| Compound | Method | Remark | Work of separation (WoS) [J/m²] |
|---|---|---|---|
| Mo2C(101) (ζ-Fe2N type) with an Ir(001) overlayer | ML-r2SCAN+rVV10 | this method failed a lab check | 5.03 |
| Ni2Si(100) (Co2Si type) with an Ir(111) overlayer | ML-r2SCAN+rVV10 | this method failed a lab check | 4.21 |
| Mo2C(110) (ζ-Fe2N type) with a Ta(110) overlayer | ML-r2SCAN+rVV10 | this method failed a lab check | 4.90 |
| V-ended V3Si(111) (A15 type) with a Ni(111) overlayer | ML-r2SCAN+rVV10 | this method failed a lab check | 4.47 |
| Pb(001) on NbN(110) (rock salt structure) | ML-r2SCAN+rVV10 | this method failed a lab check | 1.61 |
| MgO(110) (rock salt type) with a Li(110) overlayer | ML-r2SCAN+rVV10 | this method failed a lab check | 1.83 |
| ZrC(110) (rock salt type) with a TiAl(101) overlayer | ML-r2SCAN+rVV10 | this method failed a lab check | 4.28 |
| NbN(110) (rock salt type) with a Ta(110) overlayer | ML-r2SCAN+rVV10 | this method failed a lab check | 4.43 |
| B-ended TaB2(0001) (aluminium diboride type) with a Mo(110) overlayer | ML-r2SCAN+rVV10 | this method failed a lab check | 5.14 |
| V2C(111) (ζ-Fe2N type) with a TiAl(101) overlayer | ML-r2SCAN+rVV10 | this method failed a lab check | 3.71 |
| Ca(001) on SiO2(0001) (quartz structure) | ML-r2SCAN+rVV10 | this method failed a lab check | 0.19 |
| Ta2C(01−11) (anti-CdI2 type) with a Cd(0001) overlayer | ML-r2SCAN+rVV10 | this method failed a lab check | 1.98 |
| C-ended W2C(110) (ζ-Fe2N type) with a Ta(110) overlayer | ML-r2SCAN+rVV10 | this method failed a lab check | 4.68 |
| VB(101) (CrB type) with a Pb(001) overlayer | ML-r2SCAN+rVV10 | this method failed a lab check | 1.75 |
| B-ended HfB2(0001) (aluminium diboride type) with a Ni(111) overlayer | ML-r2SCAN+rVV10 | this method failed a lab check | 5.15 |
| KBr(001) (rock salt type) with a Ce(001) overlayer | ML-r2SCAN+rVV10 | this method failed a lab check | 0.37 |
| Tl(0001) on Sr-ended SrZrO3(101) (orthorhombic perovskite structure) | ML-r2SCAN+rVV10 | this method failed a lab check | 0.59 |
| Cu(001) on TiB(101) (FeB structure) | ML-r2SCAN+rVV10 | this method failed a lab check | 3.54 |
| BaO-ended BaTiO3(001) (cubic perovskite type) with an Au(001) overlayer | ML-r2SCAN+rVV10 | this method failed a lab check | 0.71 |
| In(101) on V-ended V3Si(111) (A15 structure) | ML-r2SCAN+rVV10 | this method failed a lab check | 2.57 |
| B-ended ZrB2(0001) (aluminium diboride type) with a Pd(001) overlayer | ML-r2SCAN+rVV10 | this method failed a lab check | 4.92 |
| Co-ended CoSi(111) (FeSi type) with a Rh(001) overlayer | ML-r2SCAN+rVV10 | this method failed a lab check | 4.65 |
| OsB2(110) (ruthenium diboride type) with a Mo(110) overlayer | ML-r2SCAN+rVV10 | this method failed a lab check | 5.01 |
| ZnGa2O4(001) (spinel type) with a Sb(0001) overlayer | ML-r2SCAN+rVV10 | this method failed a lab check | 0.48 |
| B-ended Ta2B(001) (CuAl2 type) with a V(110) overlayer | ML-r2SCAN+rVV10 | this method failed a lab check | 5.65 |
| Zn(0001) on CoSi(110) (FeSi structure) | ML-r2SCAN+rVV10 | this method failed a lab check | 1.69 |
| TaB(101) (CrB type) with a Ta(110) overlayer | ML-r2SCAN+rVV10 | this method failed a lab check | 4.90 |
| TiC(001) (rock salt type) with an Ir(111) overlayer | ML-r2SCAN+rVV10 | this method failed a lab check | 3.60 |
| Au(001) on Li2O(110) (antifluorite structure) | ML-r2SCAN+rVV10 | this method failed a lab check | 0.99 |
| Au(001) on Si-ended Mo3Si(110) (A15 structure) | ML-r2SCAN+rVV10 | this method failed a lab check | 2.76 |
| ZrO2(110) (polar orthorhombic hafnia structure) with a Na(110) overlayer | ML-r2SCAN+rVV10 | this method failed a lab check | 0.97 |
| TiO2(001) (brookite structure) with a Pt(001) overlayer | ML-r2SCAN+rVV10 | this method failed a lab check | 1.30 |